## Fm-3m MgS(100) on P4/nmm AgLaOS(001)
ML-r2SCAN+rVV10 results
remark: this method failed a lab check
W_sep: 0.85 J/m²

## Ta(110) (Im-3m) deposited on Co2Si(100) (Pnma)
ML-r2SCAN+rVV10 results
remark: this method failed a lab check
W_sep: 5.62 J/m²

## TmTl(110) (Pm-3m) deposited on As2Se3(010) (P21/c)
ML-r2SCAN+rVV10 results
remark: this method failed a lab check
W_sep: 1.86 J/m²

## P63/mmc Lu(0001) on Fm-3m Li2O(111), fit 2
ML-r2SCAN+rVV10 results
remark: this method failed a lab check
W_sep: 0.73 J/m²

## TlAgTe(101) (Pnma) deposited on La2Si2O7(001) (P21/c)
ML-r2SCAN+rVV10 results
remark: this method failed a lab check
W_sep: 0.58 J/m²

## AlGaAs2(001) (P-4m2) [zincblende (100)] deposited on CaMg2Sb2(0001) (P-3m1), coincidence cell 3
ML-r2SCAN+rVV10 results
remark: this method failed a lab check
W_sep: 0.97 J/m²

## SrGeTeO6(11-20) (P312) deposited on CuNbO3(110) (C2/m)
ML-r2SCAN+rVV10 results
remark: this method failed a lab check
W_sep: 1.51 J/m²

## Y2S3(10-1) (P21/m) deposited on CuInO2(11-20) (R-3m)
ML-r2SCAN+rVV10 results
remark: this method failed a lab check
W_sep: 1.20 J/m²

## LiF(100) (Fm-3m) deposited on CuGaS2(101) (I-42d), coincidence cell 2
ML-r2SCAN+rVV10 results
remark: this method failed a lab check
W_sep: 0.21 J/m²

## F-43m CdSe(110) on P63/m Ba4Ta2O9(0001), fit 2
ML-r2SCAN+rVV10 results
remark: this method failed a lab check
W_sep: 0.64 J/m²

## Co(111) (Fm-3m) deposited on TeO2(110) (P41212)
ML-r2SCAN+rVV10 results
remark: this method failed a lab check
W_sep: 1.28 J/m²

## La2SiO5(100) (P21/c) deposited on Sb2Se3(101) (Pnma)
ML-r2SCAN+rVV10 results
remark: this method failed a lab check
W_sep: 0.46 J/m²

## KI(100) (Fm-3m) deposited on Ca4Sb2O(001) (I4/mmm)
ML-r2SCAN+rVV10 results
remark: this method failed a lab check
W_sep: 0.46 J/m²

## P42/mnm SnO2(110) on Fm-3m GeTe(110)
ML-r2SCAN+rVV10 results
remark: this method failed a lab check
W_sep: 1.02 J/m²

## BaMoO3(110) (Pm-3m) deposited on RbLaSe2(0001) (R-3m)
ML-r2SCAN+rVV10 results
remark: this method failed a lab check
W_sep: 0.31 J/m²

## Ni3C(01-12) (R-3c) deposited on Zn2SnO4(101) (Imma) [spinel (111)]
ML-r2SCAN+rVV10 results
remark: this method failed a lab check
W_sep: 2.30 J/m²

## BaTe(100) (Fm-3m) deposited on GaP(110) (F-43m)
ML-r2SCAN+rVV10 results
remark: this method failed a lab check
W_sep: 0.36 J/m²

## Pd2Si(10-10) (P-62m) deposited on Rb2Se(110) (Fm-3m)
ML-r2SCAN+rVV10 results
remark: this method failed a lab check
W_sep: 0.93 J/m²

## Cu2GeTe3(121) (Imm2) deposited on Pr2O3(01-11) (P-3m1)
ML-r2SCAN+rVV10 results
remark: this method failed a lab check
W_sep: 0.73 J/m²

## Pt(110) (Fm-3m) deposited on FeNi(001) (P4/mmm)
ML-r2SCAN+rVV10 results
remark: this method failed a lab check
W_sep: 5.22 J/m²

## P63/mmc Ti2GaC(0001) on P63/m Ca5P3O12F(0001)
ML-r2SCAN+rVV10 results
remark: this method failed a lab check
W_sep: 1.26 J/m²

## NaCl(110) (Fm-3m) deposited on SrPd5(10-10) (P6/mmm)
ML-r2SCAN+rVV10 results
remark: this method failed a lab check
W_sep: 0.96 J/m²

## LaCuOSe(102) (P4/nmm) deposited on InGaAs2(100) (P-4m2) [zincblende (110)]
ML-r2SCAN+rVV10 results
remark: this method failed a lab check
W_sep: 0.73 J/m²

## Fm-3m SrS(100) on F-43m BeTe(110)
ML-r2SCAN+rVV10 results
remark: this method failed a lab check
W_sep: 0.25 J/m²